BaMg3TiN4 [Cm], Nb on Ti's site by ML-DFT-HSE06 (remark: further charges may be stable) -> (+/0) charge transition level above the VBM 2.84 eV
La2MgPtO6 [P21/c], nitrogen substituting for oxygen by ML-DFT-HSE06 (remark: further charges may be stable) -> (+/0) charge transition level above the VBM 0.96 eV
K2Si2O5 [I4/m], Fe on K's site by ML-DFT-HSE06 (remark: further charges may be stable) -> (+/0) charge transition level above the VBM 4.07 eV
Mg3Hg2P10 [P43212], Se on P's site by ML-r2SCAN with HSE06 band edges (remark: further charges may be stable) -> (+/0) charge transition level above the VBM 1.63 eV
BiAl3O6 [P21/c], lead substituting for bismuth by ML-r2SCAN with HSE06 band edges (remark: further charges may be stable) -> (+/0) charge transition level above the VBM 0.94 eV
In4Sn3O12 [P1], interstitial sulfur by ML-DD-RSH-CAM (remark: further charges may be stable) -> (+/0) charge transition level above the VBM 3.57 eV
Sr3Ge2As4 [Pnma], Sr vacancy by ML-r2SCAN+rVV10 with HSE06 band edges (remark: further charges may be stable) -> (+/0) charge transition level above the VBM 0.15 eV
calcium metagermanate [Pnma], interstitial hydrogen by ML-r2SCAN with HSE06 band edges (remark: further charges may be stable) -> (+/0) charge transition level above the VBM 3.85 eV
BaAlGe2RhS5 [C2], aluminum-on-barium antisite defect by ML-DFT-HSE06 (remark: further charges may be stable) -> (+/0) charge transition level above the VBM 1.26 eV
S [P3121], I on S's site by ML-DFT-HSE06 (remark: further charges may be stable) -> (+/0) charge transition level above the VBM 1.07 eV
Sr2MgSb2 [Cmc21], Pr on Sr's site by ML-DD-RSH-CAM (remark: further charges may be stable; 4f levels left out) -> (+/0) charge transition level above the VBM 1.44 eV
Cs3Sc(AsO4)2 [P-3m1], N on O's site by ML-r2SCAN with HSE06 band edges (remark: further charges may be stable) -> (+/0) charge transition level above the VBM 1.40 eV
V9W5Se24 [C2], molybdenum substituting for vanadium by ML-r2SCAN+rVV10 with HSE06 band edges (remark: further charges may be stable) -> (+/0) charge transition level above the VBM 0.79 eV
W6OBr3Cl7 [R32], sulfur substituting for bromine by ML-r2SCAN with HSE06 band edges (remark: further charges may be stable) -> (+/0) charge transition level above the VBM 0.21 eV
BaGe2P2 [P42mc], carbon substituting for phosphorus by ML-DD-RSH-CAM (remark: further charges may be stable) -> (+/0) charge transition level above the VBM 0.02 eV
AgHg2GaS4 [I-42m], thulium substituting for mercury by ML-DFT-HSE06 (remark: further charges may be stable; 4f levels left out) -> (+/0) charge transition level above the VBM 1.18 eV
KPbBP2O8 [Cc], O vacancy by ML-DD-RSH-CAM (remark: further charges may be stable) -> (+/0) charge transition level above the VBM 3.91 eV
SrGeTeO6 [P312], barium substituting for strontium by ML-DFT-HSE06 (remark: further charges may be stable) -> (+/0) charge transition level above the VBM 0.82 eV
K3Sb [Fm-3m], Sr on K's site by ML-r2SCAN+rVV10 with HSE06 band edges (remark: further charges may be stable) -> (+/0) charge transition level above the VBM 1.48 eV
Ag2BeGeSe4 [I-4], Pm on Ag's site by ML-DFT-HSE06 (remark: further charges may be stable; 4f levels left out) -> (+/0) charge transition level above the VBM 1.24 eV
silicon [P-1], substitutional aluminum by ML-r2SCAN+rVV10 with HSE06 band edges (remark: further charges may be stable) -> (+/0) charge transition level above the VBM 0.01 eV
BaAl2O(BO3)2 [R32], fluorine substituting for oxygen by ML-DD-RSH-CAM (remark: further charges may be stable) -> (+/0) charge transition level above the VBM 7.42 eV
MgCN2 [R-3m], Zr on Mg's site by ML-r2SCAN with HSE06 band edges (remark: further charges may be stable) -> (+/0) charge transition level above the VBM 3.27 eV
KNaTe [Pnma], Tm on Na's site by ML-DD-RSH-CAM (remark: further charges may be stable; 4f levels left out) -> (+/0) charge transition level above the VBM 3.66 eV